ML-r2SCAN+rVV10 with HSE06 band edges gives a Pt (111) contact to ML GeS (remark: this method failed a lab check) an Ec − EF at the interface of 1.2 eV. ML-r2SCAN+rVV10 with HSE06 band edges gives monolayer ZrSe2 on PtTe (remark: this method failed a lab check) an Ec − EF at the interface of 0.2 eV. ML-r2SCAN+rVV10 with HSE06 band edges predicts that a VS₂ contact to ML WS₂ (remark: this method failed a lab check) has an Ec − EF at the interface of 1.7 eV. ML-r2SCAN+rVV10 with HSE06 band edges predicts that a Tl (0001) contact to ML ZrSe₂ (remark: this method failed a lab check) has an Ec − EF at the interface of 0.2 eV. ML-r2SCAN+rVV10 with HSE06 band edges predicts that a Cu (110) contact to ML WSi₂N₄ (remark: this method failed a lab check) has an Ec − EF at the interface of 0.5 eV. ML-r2SCAN+rVV10 with HSE06 band edges predicts that a ZrTe₂ contact to ML h-BN (remark: this method failed a lab check) has an Ec − EF at the interface of 3.9 eV. ML-r2SCAN+rVV10 with HSE06 band edges gives a Td-WTe₂ contact to ML HfS₂ (remark: this method failed a lab check) an Ec − EF at the interface of 0.2 eV. ML-r2SCAN+rVV10 with HSE06 band edges predicts that an Ag (111) contact to ML WSe₂ (remark: this method failed a lab check) has an Ec − EF at the interface of 0.5 eV. ML-r2SCAN+rVV10 with HSE06 band edges predicts that a PdBi₂ contact to ML WSSe (S side down) (remark: this method failed a lab check) has an Ec − EF at the interface of 0.3 eV. ML-r2SCAN+rVV10 with HSE06 band edges gives an In (001) contact to ML PbI₂ (remark: this method failed a lab check) an Ec − EF at the interface of -0.2 eV. ML-r2SCAN+rVV10 with HSE06 band edges predicts that an AuAl₂ (111) contact to ML WSi₂N₄ (remark: this method failed a lab check) has an Ec − EF at the interface of 1.0 eV. ML-r2SCAN+rVV10 with HSE06 band edges gives a ZrSiSe contact to ML BiOBr (remark: this method failed a lab check) an Ec − EF at the interface of 0.1 eV. ML-r2SCAN+rVV10 with HSE06 band edges gives a Sb (0001) contact to ML PtSe₂ (remark: this method failed a lab check) an Ec − EF at the interface of 0.4 eV. ML-r2SCAN+rVV10 with HSE06 band edges gives monolayer GeSe on Y(0001) (remark: this method failed a lab check) an Ec − EF at the interface of 1.0 eV. ML-r2SCAN+rVV10 with HSE06 band edges predicts that monolayer GeS on NiSi2(111) (remark: this method failed a lab check) has an Ec − EF at the interface of 1.1 eV. ML-r2SCAN+rVV10 with HSE06 band edges predicts that monolayer ZrS2 on Ir(111) (remark: this method failed a lab check) has an Ec − EF at the interface of 0.7 eV. ML-r2SCAN+rVV10 with HSE06 band edges gives a Nb₂CS₂ contact to ML PtSe₂ (remark: this method failed a lab check) an Ec − EF at the interface of 1.4 eV. ML-r2SCAN+rVV10 with HSE06 band edges gives a NiTe₂ contact to ML GaTe (remark: this method failed a lab check) an Ec − EF at the interface of 0.9 eV. ML-r2SCAN+rVV10 with HSE06 band edges gives a V (110) contact to ML HfSe₂ (remark: this method failed a lab check) an Ec − EF at the interface of 0.3 eV. ML-r2SCAN+rVV10 with HSE06 band edges gives a Ca₂N contact to ML PbI₂ (remark: this method failed a lab check) an Ec − EF at the interface of 0.9 eV. ML-r2SCAN+rVV10 with HSE06 band edges gives a ZrSiTe contact to ML h-BN (remark: this method failed a lab check) an Ec − EF at the interface of 3.7 eV. ML-r2SCAN+rVV10 with HSE06 band edges predicts that a Re (101̄0) contact to ML WSi₂N₄ (remark: this method failed a lab check) has an Ec − EF at the interface of 0.8 eV. ML-r2SCAN+rVV10 with HSE06 band edges predicts that a Pd (110) contact to ML Bi₂Se₃ (remark: this method failed a lab check) has an Ec − EF at the interface of -0.4 eV. ML-r2SCAN+rVV10 with HSE06 band edges gives monolayer WSe2 on Cu(110) (remark: this method failed a lab check) an Ec − EF at the interface of 0.6 eV.